Estimates, from a fitted model

For each compound: ML-estimated optical dielectric constant; ML-estimated band-gap energy [electron volts]
CdH2: 5.2, 3.41
NaS2F13: 1.73, 9.44
K4MnP2S8: 3.88, 2.88
Li3PrSb2: 11.8, 0.53
Sr2Cu(FS)2: 4.48, 1.92
Cu0.95Ba0.05F2: 2.54, 3.64
dibromine pentoxide: 3.78, 3.85
Ir2AuF9: 4.62, 1.13
F7Sb2Tl: 2.85, 4.63
AgF4: 3.74, 1.83
barium cuprate: 5.01, 1.38
Al3In4Sb7: 12.2, 0.97
MnMoF6: 2.33, 2.60
La0.384Al0.256In0.13B0.23N: 5.9, 2.91
Al0.36In0.64N: 5.4, 2.24
HoTiO3: 4.32, 1.30
potassium metatitanate [Cmcm]: 3.12, 4.13
Cs3LaV2O8: 3.25, 3.76
Ba2LiMg2F9: 2.09, 9.95
Tb2Cr4Te9: 14.3, 0.17
AuBr2: 6.5, 1.50
iridium(III) iodide: 7.2, 1.47
Ba0.94Pb0.06O: 4.10, 3.71
Mn3AlH15: 4.07, 3.71